Approximate values from a learned model for real and hypothetical materials (not simulated directly)

Calculations on amorphous Ge44In13Si9Te34 with ML-r2SCAN (remark: a learned potential made the glass) yield a low-frequency dielectric constant of 26.3.

With ML-r2SCAN with hybrid band edges, we obtain for amorphous Ge1O1.71N0.19 on GaN (remark: a learned potential made the glass; this method failed a lab check) an electron barrier height of 0.76 eV.

With ML-r2SCAN+rVV10, we obtain for the (001) face of AsCa₂NZn (space group P2₁/m) a surface formation energy of 0.89 J m⁻².

With ML-r2SCAN+rVV10, we obtain for the (001) face of ClLaLiO₅ScTi (space group P4/nmm) an ionization energy of 7.53 eV.

Calculations on BaHfPd₁₀PtSc₃ (space group Amm2) with ML-r2SCAN yield an unscreened plasma frequency of 3.30 eV.

Calculations on BCLa₂ (space group P4₂/m) with ML-r2SCAN yield a compression modulus of 49.9 GPa.

Calculations on the BeTe(001)–OsB₂ interface with ML-r2SCAN with HSE06 band edges (remark: this method failed a lab check) yield a barrier height Φ_Bn of 1.71 eV.

Calculations on Ca₂LiN₄Tc (space group Pmn2₁) with ML-r2SCAN yield a hole eff. mass of 4.9 m_e.

With ML-r2SCAN, we obtain for K₂MgO₆Se₂ (space group P4mm) (remark: without LO-TO splitting) a maximum zone-center phonon frequency (no LO-TO splitting) of 836 1/cm.

With ML-r2SCAN, we obtain for NiIn2Sb3 (space group C2/c) an unscreened plasma frequency of 3.81 eV.

With an ML model of a dielectric-dependent hybrid + spin-orbit coupling, we obtain for KNbO3/LaAl0.75Lu0.25O3 on NdScO3(001) (remark: this method failed a lab check) a conduction band lineup (LaAl₀.₇₅Lu₀.₂₅O₃ measured from KNbO₃) of 3.25 eV.

With ML-r2SCAN+rVV10, we obtain for CdGa₂N₄Si (space group Pmn2₁) a compression modulus of 197 GPa.